amorphous Si0.62La0.27Mg0.11O1.755 was studied in an ML model of a learned potential, where its mass density ρm equals 3.6 g/cm³.
Within an ML model of a learned potential, amorphous La44Mg25Y23Ti8 oxynitride with 5% N is found to have a mass density ρm of 5.1 g/cm³.
amorphous Mg49Si42Sc9 oxide was studied in an ML model of a learned potential, where its mass density ρm equals 2.8 g/cm³.
Within an ML model of a learned potential, amorphous Al0.44Si0.25Sc0.17Ti0.14O1.695 is found to have a mass density ρm of 3.0 g/cm³.
amorphous Ge47Ga6Te47 was studied in an ML model of a learned potential, where its mass density ρm equals 5.3 g/cm³.
Within an ML model of a learned potential, amorphous Sr0.48Si0.43Y0.09OxNy (N/(N+O) = 0.06) is found to have a mass density ρm of 3.8 g/cm³.
amorphous Ga0.82Mg0.18OxNy (N/(N+O) = 0.38) was studied in an ML model of a learned potential, where its mass density ρm equals 4.1 g/cm³.
Within an ML model of a learned potential, amorphous La36As34Y16Ta14 oxide is found to have a mass density ρm of 5.5 g/cm³.
Within an ML model of a learned potential, amorphous Cu47Si26Y21Ti6 oxide is found to have a mass density ρm of 4.0 g/cm³.
Within an ML model of a learned potential, amorphous Ge20Si11Se46S23 is found to have a mass density ρm of 3.1 g/cm³.
Within an ML model of a learned potential, amorphous Ge78La22 oxynitride with 20% N is found to have a mass density ρm of 4.5 g/cm³.
Within an ML model of a learned potential, amorphous Al58La42 oxide is found to have a mass density ρm of 4.6 g/cm³.